Approximate values from a learned model for real and hypothetical materials (not first-principles results):

Calculations on Au2 K1 Na3 P2 (Pm, No. 6) with ML-r²SCAN yield a formation energy per atom of -0.54 eV/atom.